| Formula | Method | Remark | Hole barrier from the first layer into the second [eV] |
|---|---|---|---|
| KNb₀.₅Sb₀.₅O₃/Ba₀.₅Sr₀.₅Hf₀.₂₅Ti₀.₇₅O₃ heterojunction grown on K₀.₅Ag₀.₅NbO₃(001) | an ML model of a dielectric-dependent hybrid with spin–orbit coupling | this method failed a lab check | -0.49 |
| SrSn0.5Ti0.5O3/Ba0.5Pb0.5TiO3 on Sr0.5Pb0.5TiO3(001) | an ML model of a dielectric-dependent hybrid with spin–orbit coupling | this method failed a lab check | -1.35 |
| SrTiO3/NaNbO3 on Ba0.5Pb0.5HfO3(001) | an ML model of a dielectric-dependent hybrid with spin–orbit coupling | this method failed a lab check | 0.17 |
| PbHf₀.₇₅Ti₀.₂₅O₃/K₀.₅Ag₀.₅TaO₃ heterojunction grown on SrZr₀.₂₅Hf₀.₇₅O₃(001) | an ML model of a dielectric-dependent hybrid with spin–orbit coupling | this method failed a lab check | 0.56 |